Machine-learning estimates, not calculations

ML-predicted HSE06 run on β-Ga2O3 in C2/m, extra, interstitial O atom beside K substituting for Ga finished: pair binding energy for a Fermi level at the conduction band's bottom = -0.39 eV
ML-estimated r2SCAN run on ZrO2, Zn_int, q = +2, monoclinic finished: migration enthalpy = 2.22 eV
ML-estimated HSE06 run on 4H-SiC, first-neighbour pair formed by the Ge_C substitutional defect and a single P atom replacing C finished: charge-conserving binding energy for Ge_C(+1) + P_C(+1) → Ge_C–P_C(+2) = -0.32 eV
ML-predicted HSE06 run on bulk hexagonal BN, substitutional Mn on the B site in the first coordination shell of an extra Cu atom between lattice sites (remark: shallow levels aren't counted) finished: -1/-2 ionization level above the VBM = 5.42 eV
ML-estimated r2SCAN run on Nb in Im-3m, Ga hopping via vacancies, bcc, on Nb's site, paired with a vacancy of Nb finished: kinetic barrier to long-range diffusion = 1 eV
surrogate HSE06 run on α-quartz SiO2, B on Si's site next to interstitial Cu finished: binding energy (positive if they attract) (B_Si(-1) + Cu_i(+1) → B_Si–Cu_i(0)) = 1.67 eV
ML-estimated HSE06 run on α-Al2O3, Cu interstitial beside a Sb atom occupying an Al site (remark: shallow levels aren't counted) finished: distance of the +1/-1 level below the conduction band = 1.81 eV
ML-estimated HSE06 run on GaSb in F-43m, interstitial C diffusion, zinc-blende, charge -2 finished: long-range migration barrier = 0.86 eV
estimated HSE06 run on diamond-cubic Ge in Fd-3m, C at a Ge site paired with Se replacing a Ge atom finished: binding energy (positive if they attract) (C_Ge(0) + Se_Ge(+2) + e⁻ → C_Ge–Se_Ge(+1)) = 0.19 eV
ML-HSE06 run on wurtzite AlN, nearest-neighbour configuration of Ni substituting for Al and the O-on-N substitution finished: pair binding energy for a Fermi level at the conduction band's bottom = 1.19 eV
ML-predicted HSE06 run on HfO2 in Pca21, Al on the Hf sublattice and the Hf-on-O substitution on neighbouring sites finished: binding energy of the pair in charge state 0 = 1.84 eV
ML-estimated r2SCAN run on TiN in Fm-3m, Sn_N-V_N pair, rock-salt finished: migration barrier = 4.03 eV
ML-predicted HSE06 run on wurtzite ZnO in P63mc, extra Ni atom between lattice sites with C at a site normally held by Zn as its nearest neighbour finished: binding energy evaluated at the valence band's top = -0.81 eV
ML-estimated r2SCAN run on rock-salt TiC, vacancy-assisted Sn on C sites (with V_C) finished: migration barrier = 5.82 eV
ML-HSE06 run on HfZrO4 in Pc, Mg_Zr-Si_Zr pair, an ordered alloy (remark: shallow levels aren't counted) finished: charge transition level (-2/-4) below the conduction band minimum = 0.24 eV
estimated HSE06 run on anatase TiO2 in I41/amd, 1NN complex of an interstitial Cl atom with the Mn_Ti substitutional defect (remark: shallow levels aren't counted) finished: transition level above valence band (0/-1) = 2.84 eV
ML-estimated r2SCAN run on ZnS in F-43m, Al interstitial, q = -1, zinc-blende finished: rate-limiting migration barrier = 1.09 eV
estimated HSE06 run on zinc-blende GaAs, I on the As site next to substitutional Te on the As sublattice finished: energy released by the reaction I_As(+2) + Te_As(+1) → I_As–Te_As(+3) = -0.58 eV
surrogate r2SCAN run on InGaAs2 in P-4m2, interstitial Li in the +1 charge state, ordered zinc-blende finished: energy barrier for diffusion (excluding formation) = 0.48 eV
ML-HSE06 run on wurtzite GaN, Te in place of one N atom beside La on the Ga site (remark: shallow levels aren't counted) finished: +3/+2 level, VBM-referenced = 0.26 eV
ML-predicted HSE06 run on zinc-blende CdTe, Cd_Te substitutional defect and the F-on-Te substitution on neighbouring sites (remark: shallow levels aren't counted) finished: transition level below conduction band (+1/-1) = 0.09 eV
ML-predicted HSE06 run on rhombohedral LiTaO3, interstitial Bi [-1] finished: kinetic barrier to long-range diffusion = 1.1 eV
ML-estimated HSE06 run on B1 MgO, nearest-neighbor pair of a lithium atom at an interstitial site and interstitial carbon finished: complex binding energy, C_i(+1) + Li_i(+1) → C_i–Li_i(+2) = -0.23 eV
ML-predicted HSE06 run on c-Si, Ag on Si's site next to Sn on Si's site finished: fixed-charge binding energy for Ag_Si(+1) + Sn_Si(0) → Ag_Si–Sn_Si(+1) = 0.34 eV
ML-HSE06 run on quartz-type GeO2, nearest-neighbour pair of substitutional Ni on the Ge site and substitutional Al on the Ge site finished: energy lowering upon pairing, Al_Ge(-1) + Ni_Ge(-1) → Al_Ge–Ni_Ge(-2) = -0.46 eV
ML-predicted HSE06 run on bixbyite In2O3 in Ia-3, Sb at a site normally held by In in the first coordination shell of Ga at a site normally held by In finished: association energy for Ga_In(0) + Sb_In(+2) → Ga_In–Sb_In(+2) = 0.07 eV
surrogate HSE06 run on rutile SnO2 in P42/mnm, Be-on-Sn substitution paired with a single As atom replacing O at nearest-neighbour distance (remark: shallow levels aren't counted) finished: transition level above valence band (+1/-1) = 2.51 eV
surrogate HSE06 run on litharge-type SnO, C at a Sn site paired with K substituting for Sn finished: binding energy of the pair in charge state +1 = 1.22 eV
surrogate r2SCAN run on AlAs, N_As-V_As pair with charge +3, zinc-blende finished: migration barrier = 2.26 eV
estimated HSE06 run on zinc-blende BAs, nearest-neighbour pair of the Al-on-B substitution and one Zr atom in place of a host B atom finished: fixed-charge binding energy (q = +1) = -0.04 eV
surrogate HSE06 run on Si2N2O in Cmc21, Te on the N site next to a vacancy on the Si site finished: complex binding energy with E_F at mid-gap = 5.53 eV
ML-HSE06 run on zircon, ZrSiO4, La-on-Zr substitution as a nearest neighbour of Sb at a site normally held by Zr finished: binding energy associated with La_Zr(0) + Sb_Zr(+1) → La_Zr–Sb_Zr(+1) = 0.16 eV